BaAg6Zn2 in P4/mmm
functional: ML-r2SCAN
interband contribution to ε_2 at 3 eV: 3.18

orthorhombic Sr₃Dy₃Fe₄Ni₄Ge₄ in Pbam
functional: ML-r2SCAN
interband contribution to ε_2 at 3 eV: 10.8

trigonal F₃Ni₂Cu₂Sb₄ in P3̄m1
functional: ML-r2SCAN
interband contribution to ε_2 at 3 eV: 10.5

tetragonal BeZrBi in I4/mmm
functional: ML-r2SCAN+rVV10
interband contribution to ε_2 at 3 eV: 15.4

cubic Ba₃RhS₇ in Pm3̄m
functional: ML-r2SCAN+rVV10
interband contribution to ε_2 at 3 eV: 3.65

tetragonal Ba₂Ir₂InSi in P4mm
functional: ML-r2SCAN
interband contribution to ε_2 at 3 eV: 9.5

tetragonal BaCu₂SiP in I4mm
functional: ML-r2SCAN
interband contribution to ε_2 at 3 eV: 10.9

orthorhombic ordered Ti₀.₅Zr₀.₅Si in Amm2
functional: ML-r2SCAN
interband contribution to ε_2 at 3 eV: 13.7

monoclinic La₃Ho₃Zr₃₆B₁₄ in Cm
functional: ML-r2SCAN
interband contribution to ε_2 at 3 eV: 13.7

tetragonal SmRu₂Si₂ in I4/mmm
functional: ML-r2SCAN
interband contribution to ε_2 at 3 eV: 9.9

tetragonal La₂Pd₄Ge₃As in P4mm
functional: ML-r2SCAN
interband contribution to ε_2 at 3 eV: 9.1

triclinic YSc₂Cu₃NiIr₂Rh₁₂ in P1
functional: ML-r2SCAN
interband contribution to ε_2 at 3 eV: 16.2

orthorhombic Y₂ScFe₆Os₃B₆ in C222
functional: ML-r2SCAN
interband contribution to ε_2 at 3 eV: 15.7

orthorhombic Sr₄ZnGa₃ in Pmm2
functional: ML-r2SCAN
interband contribution to ε_2 at 3 eV: 6.56

orthorhombic Mg₂Hg₂Sn in Cmmm
functional: ML-r2SCAN
interband contribution to ε_2 at 3 eV: 8.9

monoclinic Nb₃PbC in P2₁/c
functional: ML-r2SCAN
interband contribution to ε_2 at 3 eV: 17.3

tetragonal LaRuZnGe₂ in I4̄m2
functional: ML-r2SCAN
interband contribution to ε_2 at 3 eV: 12.2

monoclinic Ti₆NbPt₅ in P2/m
functional: ML-r2SCAN
interband contribution to ε_2 at 3 eV: 13.8

LaPdCu in Pca21
functional: ML-r2SCAN
interband contribution to ε_2 at 3 eV: 13.5

cubic AgMn₇O₁₂ in Im3̄
functional: ML-r2SCAN+U
interband contribution to ε_2 at 3 eV: 4.09

SnNi12B6 in R-3m
functional: ML-r2SCAN
interband contribution to ε_2 at 3 eV: 10.1

tetragonal Sr₂Ag₃Al₄Si in P4̄m2
functional: ML-r2SCAN
interband contribution to ε_2 at 3 eV: 11.6

GeTe2 in Cmcm
functional: ML-r2SCAN
interband contribution to ε_2 at 3 eV: 13.7

Ca2Ir5B4 in R3m
functional: ML-r2SCAN
interband contribution to ε_2 at 3 eV: 13.1

Mg2Au2InGa in Pmc21
functional: ML-r2SCAN
interband contribution to ε_2 at 3 eV: 11.5

PdCu5Zn6 in P-3m1
functional: ML-r2SCAN
interband contribution to ε_2 at 3 eV: 8.0

rhombohedral YSrZnAl in R3m
functional: ML-r2SCAN+rVV10
interband contribution to ε_2 at 3 eV: 7.9

trigonal Pd₂Ni₃Y in P3̄m1
functional: ML-r2SCAN
interband contribution to ε_2 at 3 eV: 11.6

La6NSe5 in C2/m
functional: ML-r2SCAN+rVV10
interband contribution to ε_2 at 3 eV: 2.56

monoclinic Hf₃CoZr in C2/m
functional: ML-r2SCAN
interband contribution to ε_2 at 3 eV: 16.2

Ba2ZrAl4Si5Ge in Pnma
functional: ML-r2SCAN
interband contribution to ε_2 at 3 eV: 20.4

monoclinic CoSn₁₈Te₈S₁₅ in C2/m
functional: ML-r2SCAN+rVV10
interband contribution to ε_2 at 3 eV: 18.2